Approximate values from a learned model for known or invented materials

| crystal | symmetry | method | result |
|---|---|---|---|
| RbKGa2O2 | Cm | ML-r²SCAN | electron density of states mass 0.89 m_e |
| tetragonal AlMoVO₆ | No. 113 | ML-r²SCAN+U | lead of parallel spins over the best other order -5 meV per magnetic atom |